These calculated values have been blurred a little, so none is exact.

Estimated migration energy in the (0 0 1) plane for As diffusing interstitially in bulk 2H-WSe2 (q=0, unpaired electrons: 1) (approximate HSE06): about 1.1 eV.
For Cl on O's site next to F on O's site in alpha-Al2O3 (R-3c), the E_c − ε(0/2-) expected from approximate HSE06 is about 0.61 eV.
Q: What is the approximate r2SCAN E_mig for 3D diffusion for N diffusing interstitially in corundum Al2O3 (q=+3) (remark: r2SCAN's barrier changed by +0.36 eV from the smaller supercell to the larger, so it may not be converged in the cell's size)? A: about 3.3 eV.
The impurity segregation energy (interface minus bulk In0.25Ga0.75N) obtained with approximate r2SCAN for C_N at the In0.25Ga0.75N/GaN(0001) interface (2.85×10¹⁴ cm⁻²) is 0.01 eV.
With exchange and correlation described by approximate r2SCAN, the unrelaxed work of separation for the a-SiO2/TaW interface (remark: a learned potential made the glass) is 2.1 J m-2.
The approximate r2SCAN+rVV10 with HSE06 band edges value of the ΔE_c (GaS relative to phosphorene) for a vertical GaS/phosphorene heterostructure of monolayers is about 0.28 eV.
For the Sr-Ga pair (SrZr–GaZr) in monoclinic ZrO2 (remark: the host may rearrange around Ga_Zr–Sr_Zr(0); the host may rearrange around Sr_Zr(0)), approximate HSE06 gives the binding energy E_b (neutral defects, positive = bound) as 1.39 eV.
Based on approximate r2SCAN, the energy at the top of the highest solute-atom jump for N migration by the vacancy mechanism in Ga2O3 (C2/m, β-phase, on O's site, paired with a vacancy of O, charge -1) is estimated at 4.00 eV.
Using approximate HSE06, we find that the ε(2-/3-) − E_v for N on P's site next to a vacancy of Ga in zinc-blende GaP (F-43m) (remark: N_P–v_Ga can rearrange into a lower defect) is 1.39 eV.
Note that the approximate r2SCAN+rVV10 with HSE06 band edges ΔE_v (FeAs2 relative to CoCr2O4) for Pnnm FeAs2(101) on Fd-3m CoCr2O4(100) is about 0.94 eV.
